## ordered Sn0.1Ge0.4Si0.5 (space group No. 82), temperature: 300
ML-r²SCAN results
isotopically pure average lattice thermal conductivity at 300 K (r2SCAN, BTE): 54 W/mK

## Zn8Ga2HgSe6S6 (space group No. 5), temperature: 300
ML-r²SCAN results
isotopically pure average lattice thermal conductivity at 300 K (r2SCAN, BTE): 4 W/mK